Surrogate-model predictions

## β-Ga2O3, Ti substituting for Ga with a single Ti atom replacing Ga as its nearest neighbour
ML-predicted HSE06 results
remark: shallow levels aren't counted
(+2/+1) level measured from the valence band maximum: 3.11 eV

## alpha-Al2O3, S on O's site next to a vacancy of Al
ML-HSE06 results
energy released by the reaction S_O(0) + v_Al(-3) → S_O–v_Al(-3): 1.02 eV

## CuAu-type InGaAs2, Ag substituting for In in the first coordination shell of interstitial O, an ordered alloy
surrogate HSE06 results
remark: shallow levels aren't counted
-1/-2 charge-state transition energy above the VBM: 0.52 eV

## wurtzite GaN, Sc on Ga's site next to Y on Ga's site
ML-HSE06 results
binding energy (positive if they attract) (Sc_Ga(0) + Y_Ga(0) → Sc_Ga–Y_Ga(0)): 0 eV

## monoclinic HfO2 [P21/c], Si atom occupying a Hf site beside a P_Hf substitution
ML-estimated HSE06 results
complex binding energy, P_Hf(-1) + Si_Hf(-2) → P_Hf–Si_Hf(-3): 0.48 eV

## monoclinic ZrO2 [P21/c], extra, interstitial manganese atom beside a hydrogen atom at an interstitial site
estimated HSE06 results
binding energy with pair and constituents neutral: 1.58 eV

## α-quartz SiO2 [P3221], substitutional Ga on the O site and a single H interstitial on neighbouring sites
estimated HSE06 results
pair binding energy for a Fermi level at mid-gap: 2.85 eV

## zinc-blende CdTe [F-43m], substitutional Ta on the Cd sublattice beside a Mn atom occupying a Cd site
surrogate HSE06 results
binding energy, neutral complex from neutral partners: 0.65 eV

## zircon, ZrSiO4, Zn-on-Zr substitution directly beside the Be-on-Zr substitution
ML-estimated HSE06 results
remark: shallow levels aren't counted
position of the -2/-3 level above the VBM: 2.01 eV

## silicon, first-neighbour pair formed by Ru at a site normally held by Si and an extra Cl atom between lattice sites
estimated HSE06 results
binding energy (positive if they attract) (Fermi level at the valence band's top): -0.09 eV

## 4H-SiC, nearest-neighbour pair of a single Pt atom replacing Si and the Mg-on-C substitution
ML-HSE06 results
binding energy (positive if they attract) (between neutral defects): 2.51 eV

## tetragonal SrTiO3, complex of one Ga atom in place of a host Ti atom and Fe at a site normally held by Ti at nearest-neighbour separation
surrogate HSE06 results
remark: shallow levels aren't counted
thermodynamic charge transition level (+1/0) from the valence band: 0.53 eV

## rock-salt MgO, substitutional F on the O sublattice next to substitutional Y on the Mg sublattice
estimated HSE06 results
remark: shallow levels aren't counted
+2/+1 transition level relative to the CBM (downward): 0.85 eV

## litharge-type SnO, Si_Sn-Zr_Sn pair
ML-HSE06 results
binding energy with the Fermi level at mid-gap: 0.09 eV

## cubic BN, one H atom in an interstitial position immediately neighbouring a single F atom replacing N
ML-HSE06 results
neutral-state association energy: 3.01 eV

## cubic GaAs, Ba_Ga-N_i complex
ML-HSE06 results
binding energy (positive if they attract) (Fermi level at mid-gap): 0.46 eV

## zinc-blende GaP, Se on P's site next to Y on Ga's site
ML-predicted HSE06 results
complex binding energy for total charge +1: 0.13 eV

## zinc-blende SiGe, Be_Si-Sb_Si complex, an ordered alloy
surrogate HSE06 results
binding energy of the neutral pair: 1.71 eV

## rhombohedral perovskite LaAlO3, nearest-neighbour configuration of Cl at an interstitial site and Y substituting for Al
ML-predicted HSE06 results
fixed-charge binding energy for Y_Al(0) + Cl_i(-1) → Y_Al–Cl_i(-1): 0.5 eV

## Si2N2O [Cmc21], Be_Si-Y_Si complex
ML-HSE06 results
binding energy for E_F pinned at mid-gap: -1.11 eV

## bulk 2H-MoS2, aluminum on the molybdenum site paired with a sodium atom at an interstitial site
surrogate HSE06 results
remark: shallow levels aren't counted
ε(-1/-2) above the valence band maximum: 0.59 eV

## GeO2 [P3121], Co migration by the interstitial mechanism, α-quartz, charge +1
surrogate r2SCAN results
migration barrier: 0.35 eV

## diamond, S on C's site next to interstitial N
ML-predicted HSE06 results
remark: shallow levels aren't counted
transition level above valence band (0/-1): 4.62 eV

## HfZrO4 [Pc], As on Hf's site next to Ga on O's site, an ordered alloy
ML-HSE06 results
remark: shallow levels aren't counted
-4/-5 thermodynamic level (from VBM): 5.21 eV